## Rb2MgNp3O12 (0 1 0) surface (C2/m), from the bulk band edges
ML-r²SCAN+U results
ionization potential (IP): 5.66 eV

## Co8Ni3Pt5 (Pmm2), pair of Pt_Ni and Ni_Pt antisite defects, charge: 0
ML-DFT-r2SCAN results
total energy change on exchanging the positions of two nearby atoms: -0.11 eV

## ZrCuAl4 (Cmcm)
ML-DFT-r2SCAN results
compression modulus: 113 GPa

## LaY2Mg3Rh2Pt (Amm2)
ML-DFT-r2SCAN results
estimated bandgap energy: 0.00 eV

## Ta4Ag7Pd21 (P4/mmm), (100) surface
ML-DFT-r2SCAN results
work function: 4.50 eV

## C7H5LaMg7S (P-1)
ML-r²SCAN+rVV10 results
G-modulus: 31.9 GPa

## ruthenium metal (Ru) (P63/mmc), isolated W impurity
ML-DFT-r2SCAN results
enthalpy of solution from the pure element: -0.19 eV

## Zr2CoCuSn2 (P-4m2)
ML-DFT-r2SCAN results
compression modulus: 125 GPa